# A fitted model's guesses

We ran ML-r²SCAN on rhombohedral Au7 Ba14 Ga8 Nb1 O32 (R-3) and found that its Debye temperature (Θ$_{D}$) is 278 K.
We ran ML-r²SCAN on tetragonal Cu1 La2 Ni3 Rh4 (P-4m2) and found that its Debye temperature (Θ$_{D}$) is 296 K.
When rhombohedral Hf6 Mg8 Re18 Sc3 Y3 (R32) is calculated with ML-r²SCAN, the Debye temperature (Θ$_{D}$) is 284 K.
When rhombohedral Sb1 Sc3 Te2 (R-3m) is calculated with ML-r²SCAN, the Debye temperature (Θ$_{D}$) is 299 K.